# Learned estimates of DFT results for real and hypothetical materials

Formula & Space group & Case & Functional & Remark & Result \\
\hline
Pt$_3$Sn(111) coating on Pd$_2$Si(0001) (Fe2P type) & - & - & ML-r²SCAN+rVV10 & this method failed a lab check & work of interfacial separation per unit area 2.9 J m-2 \\
GeTe$_3$ & No. 25 & (010) slab & ML-r²SCAN+rVV10 & - & work function φ 4.7 eV \\
Na3CsHg2H8 & P-3m1 & - & ML-r²SCAN & - & m$_h$ 1.3 mₑ \\
CdSe & No. 216 & Nd incorporated on the Cd sublattice & ML-r²SCAN+rVV10 with HSE06 band edges & further charges may be stable; 4f levels left out & (0/+1) CTL above the VBM 1.5 eV \\
Li$_2$HfO$_3$ & No. 36 & neutral O vacancy, O-rich conditions & ML-HSE & - & formation energy 6.6 eV \\
FrMnRePdF$_{12}$ & No. 4 & - & ML-r²SCAN & - & B$_0$ 19 GPa \\
Ge$_3$C$_3$Sb$_2$ & No. 2 & (012) slab & ML-r²SCAN & - & work function φ 4.5 eV \\
TmNiP & No. 194 & - & ML-r²SCAN & - & electron-phonon resistivity at 300 K 26 μΩ cm \\